Rough figures, taken from calculations and perturbed at random

approximate HSE06 run on beta-Ga2O3 in C2/m, Sn_Ga-V_Ga complex (remark: Sn_Ga–v_Ga(+2) can rearrange into a lower defect; the host may rearrange around Sn_Ga–v_Ga(+2); Sn_Ga–v_Ga can rearrange into a lower defect; v_Ga(+1) can rearrange into a lower defect; the host may rearrange around v_Ga(+1); v_Ga can rearrange into a lower defect) finished: defect-pair binding energy for Sn_Ga(+1) + v_Ga(+1) → Sn_Ga–v_Ga(+2) = 0.06 eV